# Machine-learning estimates (not simulated directly)

Task: estimate the ML-r2SCAN+rVV10 with HSE06 band edges result for phosphorus at the sulfur position in RbYS₂ (R3̄m) (in the growth that favours it most) (remark: further charges may be stable).
Answer: formation energy with Fermi level in mid gap 1.38 eV